Note: every value here is a machine-learned estimate of the named method's result; none was calculated or measured. Some random noise has been added.

As for interstitial O at the Ge(111) face beneath a layer of PdSi (remark: an idealized interface), the bulk-to-interface segregation energy with estimated DFT (r2SCAN) comes out at about -0.63 eV.
For the Mo(110)/Sc<sub>2</sub>O<sub>3</sub>(110) (bixbyite type) stack with 11.7 O atoms per square nanometre between the layers (remark: this method failed a lab check: a work of adhesion's change between two substrates), the relaxed separation work (lower of the values for leaving the impurity on the film or on the substrate) at the estimated r2SCAN+rVV10 level of theory is 1.1 J/m^2.
The entry for Sn at a site normally held by Si at the junction of Ti<sub>3</sub>Ir and Si(110) (remark: an idealized interface) records the estimated DFT (r2SCAN) interface segregation energy (lowest-energy interface site minus semiconductor bulk site) as -0.2 eV.
[estimated DFT (r2SCAN)] The relaxed work of separation (cost per unit area of detaching the film, with the impurity on the more favourable face) for the Ru(0001)/SrO(001) (rock salt type) interface after the addition of C at 6.5 atoms per nm² (remark: not checked against measurements) is 1.20 J/m^2.
Estimated hybrid DFT (HSE06) predicts the neutral-pair binding energy (positive when the pair is more stable than its separate neutral parts) for a vacancy on the Mo sublattice paired with substitutional Sb on the Mo site at nearest-neighbour distance in MoS<sub>2</sub> monolayer to be about 1.34 eV.
Question: For interstitial Nb next to interstitial Sc in Si2N2O (Cmc21), what is the binding energy (positive if bound) for neutral pair from neutral constituents in estimated hybrid DFT (HSE06)? Answer: 1.14 eV.
For the interstitial binding energy (relative to the existing neutral cluster and a distant neutral interstitial, positive if bound) of one Al atom in an interstitial position added to the PV complex in diamond-cubic Ge, estimated hybrid DFT (HSE06) yields about 5.6 eV.
For the defect-defect binding energy for a single O adatom as a nearest neighbour of the Ag adatom in MoTe<sub>2</sub> monolayer (remark: all defects neutral), the estimated hybrid DFT (HSE06) value is about 1.1 eV.
Here the interface segregation energy for Au on Si(111) with substitutional N at the interface (remark: an idealized interface) is given by estimated DFT (r2SCAN) as -1.80 eV.
Estimated r2SCAN+rVV10 interfacial work of separation for an interface holding 3/4 ML of F between Ni(001) and LiTaO<sub>3</sub>(11-20) (lithium niobate type) (remark: this method failed a lab check: a work of adhesion's change between two substrates): 1.21 J/m^2.
Density functional theory with estimated DFT (r2SCAN) puts the segregation energy (energy change on moving the dopant from inside the semiconductor to its most stable interface site) for an interstitial vanadium atom located at the Si(111)/Sr boundary (remark: an idealized interface) at -2.42 eV.
Entry for Br on O's site next to F on O's site in bixbyite In2O3 (Ia-3): estimated hybrid DFT (HSE06) pairing energy (neutral defects, positive means attraction) = 0.3 eV.
Question: For Ag on Si's site next to Ge on N's site in Si2N2O (Cmc21), what is the binding energy (positive if they attract) (between neutral defects) in estimated hybrid DFT (HSE06)? Answer: 6.0 eV.
With exchange and correlation described by estimated hybrid DFT (HSE06), the binding energy (positive if they attract) (between neutral defects) for Al on Ge's site next to Li on Ge's site in diamond-cubic Ge (Fd-3m) is 0.59 eV.
Estimated hybrid DFT (HSE06) | Se_As-Li_i in GaAs | E_bind for neutral defects (energy released on pairing) | about -0.03 eV
